Machine-learning estimates, not calculations

compound; theory; remark; result
Ir (100) [Fm-3m]/LaAlO3 (01-12) [R-3c] stack; ML-predicted r2SCAN+rVV10; this method failed a lab check: work of separation; interface separation energy 1.69 J/m^2
Pd (110) [Fm-3m]/SnO2 (110) [P42/mnm] stack; ML-predicted r2SCAN+rVV10; this method failed a lab check: work of separation; interface separation energy 1.6 J/m^2
SrF2 (111) [Fm-3m]/CuI (10-10) [P63mc] stack; ML-predicted r2SCAN+rVV10; -; interface separation energy 0.32 J/m^2
CuCl (110) [F-43m]/BaCO3 (001) [Pnma] stack; ML-predicted r2SCAN+rVV10; -; interface separation energy 0.25 J/m^2
NdSe (100) [Fm-3m]/KBr (100) [Fm-3m] stack; ML-predicted r2SCAN+rVV10; this method failed a lab check: work of separation; interface separation energy 0.31 J/m^2
CuPd (110)/GeO2 (100) (rutile structure) interface; ML-predicted r2SCAN+rVV10; this method failed a lab check: a work of adhesion's change between two substrates; work of interfacial separation per unit area 0.85 J/m^2
CrSb (0001) [P63/mmc]/Ta (110) [Im-3m] stack; ML-predicted r2SCAN+rVV10; -; interface separation energy 3.25 J/m^2
Zr5Ge3 (0001) [P63/mcm]/BaCu2O2 (001) [I41/amd] stack; ML-predicted r2SCAN+rVV10; this method failed a lab check: work of separation; interface separation energy 2.64 J/m^2
MoN (10-10) [P63mc]/AgBr (100) [Fm-3m] stack; ML-predicted r2SCAN+rVV10; this method failed a lab check: work of separation; interface separation energy 1.09 J/m^2
RuAl (110)/Si3N4 (0001) (α-silicon nitride structure) interface; ML-predicted r2SCAN+rVV10; this method failed its lab check; work of interfacial separation per unit area 2.21 J/m^2
ZnS (111)B [F-43m]/Sb2Te2Se (0001) [R-3m] stack; ML-predicted r2SCAN+rVV10; -; interface separation energy 0.36 J/m^2
RuAl (110) [Pm-3m]/SrAgP (10-12) [P63/mmc] stack; ML-predicted r2SCAN+rVV10; this method failed a lab check: work of separation; interface separation energy 2.1 J/m^2
VP (10-10) [P63/mmc]/ScNi2 (110) [Fd-3m] stack; ML-predicted r2SCAN+rVV10; -; interface separation energy 3.58 J/m^2
Pt (111) [Fm-3m]/NiMnSb (110) [F-43m] stack; ML-predicted r2SCAN+rVV10; -; interface separation energy 3.64 J/m^2
Pd7Se4 (100) [P21212]/HoHg (110) [Pm-3m] stack; ML-predicted r2SCAN+rVV10; -; interface separation energy 2.89 J/m^2
Nb3Si (100) [P42/n]/Fe2B (101) [I4/mcm] stack; ML-predicted r2SCAN+rVV10; -; interface separation energy 4.24 J/m^2
Ta (110) [Im-3m]/YSF (10-10) [P63/mmc] stack; ML-predicted r2SCAN+rVV10; this method failed a lab check: work of separation; interface separation energy 1.45 J/m^2
Al (111)/Ti-terminated Ti5Si3 (10−11) (Mn5Si3 type) interface; ML-predicted r2SCAN+rVV10; this method has passed no lab check, and failed one on pairs that react; work of interfacial separation per unit area 2.97 J/m^2
Pd16S7 (110) [I-43m]/BP (110) [F-43m] stack; ML-predicted r2SCAN+rVV10; this method failed a lab check: work of separation; interface separation energy 2.65 J/m^2
TaP (101) [I41md]/MgSe (100) [Fm-3m] stack; ML-predicted r2SCAN+rVV10; this method failed a lab check: work of separation; interface separation energy 0.81 J/m^2
AgMg (110)/N-terminated Ta2N (0001) (ε-Fe2N type) interface; ML-predicted r2SCAN+rVV10; this method has passed no lab check, and failed one on pairs that react; work of interfacial separation per unit area 1.93 J/m^2
R-3m Bi4Se3(0001) on F-43m ZnTe(110); ML-predicted r2SCAN+rVV10; this method failed a lab check: work of separation; interface separation energy 0.26 J/m^2
F-43m ZnS(110) on I4/mmm Sr3Ti2O7(001); ML-predicted r2SCAN+rVV10; -; interface separation energy 0.46 J/m^2
Hf3AlN (001) [Cmcm]/ScS (100) [Fm-3m] stack; ML-predicted r2SCAN+rVV10; -; interface separation energy 1.47 J/m^2
P-6m2 MoP(10-11) on I4/mmm Cs2HgO2(001); ML-predicted r2SCAN+rVV10; this method failed a lab check: work of separation; interface separation energy 0.58 J/m^2
CaMoO4 (001) [I41/a]/Ba3SiO5 (001) [I4/mcm] stack; ML-predicted r2SCAN+rVV10; -; interface separation energy 0.78 J/m^2
Ba3SiO5 (110) [I4/mcm]/GdTaO4 (001) [P2/c] stack; ML-predicted r2SCAN+rVV10; -; interface separation energy 1.86 J/m^2
I4/mmm TaNi2(110) on Fm-3m K2O(111); ML-predicted r2SCAN+rVV10; this method failed a lab check: work of separation; interface separation energy 1.71 J/m^2
RbCaF3 (110) [Pm-3m]/SiC (110) [F-43m] stack; ML-predicted r2SCAN+rVV10; -; interface separation energy 1.65 J/m^2
YCo5 (10-10) [P6/mmm]/PbBr2 (001) [Pnma] stack; ML-predicted r2SCAN+rVV10; this method failed a lab check: work of separation; interface separation energy 1.18 J/m^2
Pnma Ir2Si(001) on I-42d CuInTe2(110); ML-predicted r2SCAN+rVV10; this method failed a lab check: work of separation; interface separation energy 1.83 J/m^2
Ta6S (001) [C2/c]/Nb3Ge (110) [Pm-3n] stack; ML-predicted r2SCAN+rVV10; -; interface separation energy 5.77 J/m^2